ML-r²SCAN predicts that GaSc$_3$N in Pm$\bar{3}$m, cubic has a shear modulus of elasticity of 97 GPa.